{"compound": "ScTi2Sb", "space_group": "P42/mmc", "method": "ML-DFT-r2SCAN", "ρ(300 K) [μΩ·cm]": 102}
{"compound": "GaN(0001) covered by Ni4B3", "method": "ML-r²SCAN with HSE06 band edges", "remark": "this method failed a lab check", "Schottky barrier Φ_n [eV]": 1.3}
{"compound": "Ba12ZnGe14Rh7(010)", "space_group": "Cmcm", "method": "ML-DFT-r2SCAN", "specific surface energy [J/m2]": 0.4}
{"compound": "SrZrO3", "space_group": "Pm-3m", "system": "Sr and Zr on each other's sites, charge: 0", "method": "ML-DFT-r2SCAN", "E_f (close antisite pair) [eV]": 4.4}
{"compound": "Cu2WO5", "space_group": "C2/m", "method": "ML-r²SCAN+U", "compression modulus [GPa]": 62}
{"compound": "CaMn6VO3F13", "space_group": "Imma", "method": "ML-r²SCAN+U", "remark": "without LO-TO splitting", "ω_max(Γ) [cm^-1]": 706}
{"compound": "BaVRuO6", "space_group": "C2", "method": "ML-r²SCAN+U", "effective hole mass [m_0]": 8}
{"compound": "zinc blende MgTe", "system": "antimony replacing tellurium (Sb_{Te})", "method": "an ML model of the study of a defect (r²SCAN+rVV10, against HSE06's band edges)", "remark": "further charges may be stable", "ΔE_f of the defect at midgap under optimal growth conditions for its formation [eV]": 0.9}
{"compound": "CuZnP2O7", "space_group": "I-42m", "method": "ML-r²SCAN+U", "effective hole mass [m_0]": 6}
{"compound": "orthorhombic AlGaN2(010) [wurtzite (10-10)]/chalcopyrite CuAlTe2(001) stack, lattice match 3", "method": "ML-r²SCAN+rVV10 with HSE06 band edges", "ΔE_v (AlGaN2 relative to CuAlTe2) [eV]": -1.7}
{"compound": "LaGa3Al(100)", "space_group": "I4mm", "method": "ML-DFT-r2SCAN", "specific surface energy [J/m2]": 0.7}
{"compound": "Sr2VPO7", "space_group": "Amm2", "system": "Sr and V on each other's sites, charge: 0", "method": "ML-DFT-r2SCAN", "E_f (close antisite pair) [eV]": 5.4}
{"compound": "AlMoPd6", "space_group": "P2/m", "method": "ML-DFT-r2SCAN", "ΔH_f [eV atom⁻¹]": -0.3}
{"compound": "AlxGa1−xAs (x = 0.6875)/Al0.875Ga0.125As0.125P0.875 heterojunction, strained to AlP0.625Sb0.375 (001)", "method": "ML-HSE06+SOC", "remark": "this method failed a lab check", "ΔE_c (Al0.875Ga0.125As0.125P0.875 relative to Al0.6875Ga0.3125As) [eV]": -0.5}
{"compound": "BaMn5CrS7", "space_group": "P6_3/m", "method": "ML-r²SCAN+rVV10", "isotropic average of the lattice thermal conductivity tensor at 300 K without isotopic disorder (phonon Boltzmann equation, r2SCAN meta-GGA) [W/(m·K)]": 1.7}
{"compound": "CuAu(101) coating on C(110) (diamond type)", "method": "ML-r²SCAN+rVV10 with HSE06 band edges", "Schottky barrier Φ_n [eV]": 4.0}
{"compound": "tetragonal CoPt(001) with a hexagonal InN(10-10) overlayer", "method": "ML-r²SCAN+rVV10", "remark": "this method failed a lab check", "ideal work of separation [J/m2]": 2.9}
{"compound": "CaCoSbO6(11-22)", "space_group": "P312", "system": "from the bulk band edges", "method": "ML-r²SCAN+U", "ionization potential [eV]": 7.0}
{"compound": "PbTiO3/AgTaO3 heterojunction, strained to AgNbO3 (001)", "method": "an ML model of a dielectric-dependent hybrid+SOC", "remark": "this method failed a lab check", "ΔE_v (PbTiO3 relative to AgTaO3) [eV]": 0.5}
{"compound": "amorphous Nb66Al30Ti4 oxide", "method": "ML-r²SCAN+rVV10", "remark": "a learned potential made the glass", "E_form [eV atom⁻¹]": -3.0}
{"compound": "Ba5GeN2(10-10)", "space_group": "P-62c", "method": "ML-DFT-r2SCAN", "work function φ [eV]": 2.2}
{"compound": "Na4Sr3Li2Pu3F24", "space_group": "P-6c2", "method": "ML-DFT-HSE06", "estimated VBM–CBM gap [eV]": 3.5}
{"compound": "Cs2CaMnAl2(VO4)2(OH)2F4", "space_group": "P-1", "method": "ML-r²SCAN+U", "effective hole mass [m_0]": 24}
{"compound": "Ga2AsP(001) covered by Cd", "method": "ML-DFT-r2SCAN", "specific interface energy γ_i [J/m2]": 0.6}
{"compound": "scheelite LaNbO4", "system": "tungsten replacing niobium (W_{Nb})", "method": "ML-DFT-HSE06", "remark": "further charges may be stable", "(+1/0) defect level above the top of the valence band [eV]": 4.4}
{"compound": "amorphous Y–Si–O–N (24.8 at.% Y, 13.4 at.% Si, 57.5 at.% O and 4.3 at.% N)", "method": "an ML model of a learned potential", "specific mass [g/cc]": 4.4}
{"compound": "PtTe2 monolayer on a VS2 electrode", "method": "ML-r²SCAN+rVV10", "work of adhesion W_adh for rigid separation [J/m2]": 0.3}
{"compound": "GaGeSe3", "space_group": "P-31m", "system": "Se on Ga's site", "method": "ML-DFT-HSE06", "remark": "further charges may be stable", "(+1/0) defect level above the top of the valence band [eV]": 0.8}
{"compound": "amorphous W–Ba–Ta–Ti–O (9.5 at.% W, 8.2 at.% Ba, 7.9 at.% Ta, 6 at.% Ti and 68.4 at.% O)", "method": "ML-r²SCAN with HSE06's shift", "remark": "a learned potential made the glass; this method failed a lab check", "estimated E_g (Tauc) [eV]": 4.4}
{"compound": "Sr3Te3S8O4", "space_group": "Pbcn", "method": "ML-r²SCANh", "static dielectric constant κ": 14}
{"compound": "amorphous Sc–Al–Si–Ta–O (16.2 at.% Sc, 9.6 at.% Al, 6.3 at.% Si, 4.8 at.% Ta and 63.2 at.% O)", "method": "ML-DFT-r2SCAN", "remark": "a learned potential made the glass", "estimated band gap including tail states [eV]": 4.1}
{"compound": "SmTaSN2(011)", "space_group": "P2_12_12_1", "method": "an ML model of the study of adsorption in HSE06 (starting from r²SCAN's structures)", "CO adsorption energy (HSE06) [eV]": -1.0}